cubic LaPt₄In (No. 216) by ML-r2SCAN meta-GGA -> reflectance (650 nm) 54.3 %
amorphous Ga₁₈.₂P₁₅.₅O₆₆.₂ by ML-r2SCAN+rVV10 (remark: a learned potential made the glass) -> mean bond length 1.738 Å